## Mg3ZnO4 (space group Cm)
ML-HSE06 results
estimated band gap Eg: 4.28 eV

## Si0.39B0.46N0.15 glass (2.716 g/cc)
ML-r2SCAN+rVV10 results
remark: a learned potential made the glass
formation energy E_f: 0.00 eV/atom